In<sub>8</sub>Pb<sub>3</sub> (space group R-3m) / ML-r2SCAN meta-GGA / maximum Drude plasma frequency 7.4 eV